Estimates from a network trained on simulations (not first-principles results).

## SrZnS₂ [#186], Sb on the S site
an ML model of the study of a defect (r2SCAN, against HSE06's band edges) results
remark: further charges may be stable
defect's formation energy in mid-gap, under the growth that favours it: 1.39 eV

## Mg2Cd3TeS4 [I-4m2], O on Te's site, in the growth that favours it most
ML-r2SCAN+rVV10 with HSE06 band edges results
remark: further charges may be stable
formation energy with Fermi level in mid gap: 1.40 eV

## Pb₂(GaO₃)Br [#150], Se on the Br site, in the growth that favours it most
ML-r2SCAN with HSE06 band edges results
remark: further charges may be stable
formation energy with Fermi level in mid gap: 0.44 eV

## MgCdTe2 [P-4m2], Se on Te's site
an ML model of the study of a defect (r2SCAN+rVV10, against HSE06's band edges, with one trapped carrier's self-interaction removed) results
remark: further charges may be stable
defect's formation energy in mid-gap, under the growth that favours it: 0.17 eV